# Neural-network predictions

Q: What does ML-r2SCAN+rVV10 with HSE06 band edges give for a Cd_Cu center in Cu2ZnSiTe4 (I-42m, no. 121) (remark: further charges may be stable)?
A: The (0/+1) level relative to the valence band maximum is 1.03 eV.

Task: estimate the ML-r²SCAN result for crystalline Nb3AlN4 on amorphous HfO2 with 4.5 O/nm² between them (remark: a learned potential made the glass; this method failed a lab check).
Answer: EWF 4.46 eV

Task: estimate the ML-r2SCAN+rVV10 with HSE06 band edges result for monolayer WS2 in contact with Ta2Se (remark: this method failed a lab check).
Answer: ΦBn 0.25 eV

Q: What does ML-r2SCAN+rVV10 give for Fm-3m Cu(111) on Fm-3m YP(100) (remark: this method failed a lab check)?
A: The ideal work of separation is 1.89 J/m^2.

Task: estimate the ML-r²SCAN result for Cu at infinite dilution in palladium.
Answer: solution energy relative to the elemental solute -0.19 eV

Q: What does ML-r2SCAN+rVV10 give for amorphous Si53Au35Ca12 oxide (remark: a learned potential made the glass)?
A: The Young's modulus is 59 GPa.

Task: estimate the ML-HSE result for Y3SiS2N3 (Fmm2, no. 42).
Answer: high-frequency dielectric constant 5.94

Q: What does ML-r2SCAN+rVV10 give for a-Si20.8B6.2P4.5Zn3.1O65.3 (remark: a learned potential made the glass)?
A: The energy of formation from the elements is -2.71 eV/atom.

Task: estimate the ML-r²SCAN result for DyAg3S4 (P6_3mc, no. 186) (remark: 4f levels left out).
Answer: predicted band-gap energy 0.00 eV

Task: estimate the ML-r²SCAN result for Na2BeSiTe4 (I-4, no. 82) (remark: without LO-TO splitting).
Answer: maximum zone-center phonon frequency (no LO-TO splitting) 443 1/cm

Task: estimate the ML-r2SCAN+rVV10 result for monolayer α-In2Se3 (tetrahedral In down) in contact with Ir(110).
Answer: unrelaxed work of adhesion 2.73 J/m^2

Q: What does ML-r2SCAN+rVV10 give for magnesium dithiocyanate (C2/m, no. 12)?
A: The electron effective mass is 1.40 m0.

Q: What does ML-GGA-PBEsol give for Ti12Ga5C6Te (P6_3mc, no. 186)?
A: The shear modulus G is 110 GPa.

Q: What does ML-r2SCAN+rVV10 give for trigonal PtSe2(0001) deposited on tetragonal InGaP2(100) [zincblende (110)] (remark: this method failed a lab check)?
A: The ideal work of separation is 0.33 J/m^2.

Task: estimate the ML-r2SCAN+rVV10 result for BaGa2Se4 (P-42m) (at 300 K).
Answer: kL (no isotope scattering) 2.79 W/m·K

Task: estimate the ML-r²SCAN result for a (210)-oriented surface of RhAl2 (Pnma, no. 62).
Answer: work function φ 4.50 eV